Within ML-r²SCAN, BaZrBe2N2 (P-4m2, no. 115) is found to have a Re(ε) at 633 nm of 1.9.